Estimates, from a fitted model

Columns: ML-estimated band gap [eV]; ML-estimated energy of formation [eV/at.]; ML-estimated static permittivity; ML-estimated Young modulus [GPa]
HoAs₄HO₁₂ (space group P2₁/c, #14) 4.8 -1.82 8.1 90
Cs₂RuCl₆ 1.7 -1.54 6.0 15
LiVCdO₄ (space group P4̄2₁m, #113) 3.2 -2.18 9.6 90
Na₀.₈Li₀.₂Ca₄B₃O₉ 6.0 -3.07 10.7 100
P₀.₆As₁.₄O₃ 4.5 -1.68 8.1 34
DyTe₆F₃ (space group R3̄c, #167) 1.2 -1.37 24.9 38
Ba₀.₆₄Sr₁.₃₆ZnWO₆ 3.6 -2.72 24.6 150
BiCoS₃ 0.67 -0.40 26.7 63
AgHgGeS₃ 2.0 -0.30 13.6 42
BaLa₂Hf₃O₁₀ 5.1 -3.82 23.6 210
Ta₂CrI₂O₁₁ 2.6 -1.91 18.2 110
LiLaSiSe4 2.8 -1.43 12.6 48
In0.796Cu0.199Se0.995B0.01 (space group P63/mmc) 1.0 -0.53 13.2 44
Ba3Br4O5Ti2 (space group I4/mmm) 3.0 -2.93 16.1 55
Ca₃In₂P₄ (space group C2/c, #15) 1.5 -0.95 16.7 80
La₀.₆Bi₀.₄OF (space group P4/nmm, #129) 3.6 -3.26 28.9 110
InAgMo₂S₈ 1.5 -0.50 12.4 43
RbHoCdSe₃ 2.5 -1.53 11.5 41
Pr₀.₂₁Ca₀.₇₉MnO₃ 1.5 -2.66 28.8 240
CePb3Se7 0.77 -0.75 41.7 48
Ba0.95Cu0.05Co0.95O3 1.2 -2.02 16.0 100
Sr₀.₉₉Ba₀.₀₁Se (space group Fm3̄m, #225) 3.9 -2.34 9.4 71
AgCr₀.₉₆In₀.₀₄S₂ 1.1 -0.66 18.3 74
Ti0.09Ta1.91N3.03O0.12 1.7 -1.18 44.4 320